# Surrogate-model predictions for known or invented materials

NaBr (110)/Ca2Ta2O7 (100), coincidence cell 2 / ML-r2SCAN+rVV10 (remark: this method failed a lab check) / work of separation W_sep 0.70 J m-2
Os (10-10)/Nb2GaC (0001) / ML-r2SCAN+rVV10 (remark: this method failed a lab check) / work of separation W_sep 6.26 J m-2
Cmc21 Sr2Nb2O7(010) on Fm-3m SrPo(100) / ML-r2SCAN+rVV10 (remark: this method failed a lab check) / work of separation W_sep 0.50 J m-2
Pm-3m ThTe(111) on Pmn21 AgCd2GaS4(100) / ML-r2SCAN+rVV10 (remark: this method failed a lab check) / work of separation W_sep 2.10 J m-2
CrB4 (101)/Y2SiO5 (10-1) / ML-r2SCAN+rVV10 (remark: this method failed a lab check) / work of separation W_sep 1.16 J m-2
ScAl3 (100)/Ni3Se2 (10-11) / ML-r2SCAN+rVV10 (remark: this method failed a lab check) / work of separation W_sep 2.01 J m-2
MgB2 (10-11)/RuO2 (100), coincidence cell 4 / ML-r2SCAN+rVV10 (remark: this method failed a lab check) / work of separation W_sep 4.08 J m-2
R-3c Ga2O3(01-12) on Fm-3m SrO(100) / ML-r2SCAN+rVV10 (remark: this method failed a lab check) / work of separation W_sep 1.30 J m-2
TiSb2 (101)/BeS (110) / ML-r2SCAN+rVV10 (remark: this method failed a lab check) / work of separation W_sep 0.47 J m-2
trigonal La2O3 (01-11)/Ba4Ta2O9 (0001) / ML-r2SCAN+rVV10 (remark: this method failed a lab check) / work of separation W_sep 0.67 J m-2
Ge3N4 (10-10)/SiC (110) (F-43m) / ML-r2SCAN+rVV10 (remark: this method failed a lab check) / work of separation W_sep 2.83 J m-2
Cmcm CsCuO(110) on F-43m ZnS(110) / ML-r2SCAN+rVV10 (remark: this method failed a lab check) / work of separation W_sep 0.22 J m-2
BaSe (100)/InGaP2 (100) [zincblende (110)] / ML-r2SCAN+rVV10 (remark: this method failed a lab check) / work of separation W_sep 0.45 J m-2
WSe2 (0001)/AlB2-type YSi2 (11-20) / ML-r2SCAN+rVV10 (remark: this method failed a lab check) / work of separation W_sep 0.48 J m-2
SnTe (100)/NbIr3 (100) / ML-r2SCAN+rVV10 (remark: this method failed a lab check) / work of separation W_sep 2.97 J m-2
TiTe2 (0001)/ScN (100) / ML-r2SCAN+rVV10 (remark: this method failed a lab check) / work of separation W_sep 0.54 J m-2
CdAs2O6 (10-12)/ScGe (001) / ML-r2SCAN+rVV10 (remark: this method failed a lab check) / work of separation W_sep 2.51 J m-2
tetragonal ZrO2 (001)/ZrS2 (0001) / ML-r2SCAN+rVV10 (remark: this method failed a lab check) / work of separation W_sep 0.33 J m-2
PdSb2 (100)/CaSb2O6 (10-11) / ML-r2SCAN+rVV10 (remark: this method failed a lab check) / work of separation W_sep 0.78 J m-2
Cr (100)/Co2FeAl (110) / ML-r2SCAN+rVV10 (remark: this method failed a lab check) / work of separation W_sep 3.61 J m-2
ThSe (100)/WS2 (0001) / ML-r2SCAN+rVV10 (remark: this method failed a lab check) / work of separation W_sep 0.78 J m-2
P-3m1 Co2AlSi2(01-11) on Pa-3 MgTe2(100) / ML-r2SCAN+rVV10 (remark: this method failed a lab check) / work of separation W_sep 0.98 J m-2
YSb (100)/TiSi (210) / ML-r2SCAN+rVV10 (remark: this method failed a lab check) / work of separation W_sep 1.33 J m-2
K2Pt (111)/NiF2 (110) / ML-r2SCAN+rVV10 (remark: this method failed a lab check) / work of separation W_sep 0.60 J m-2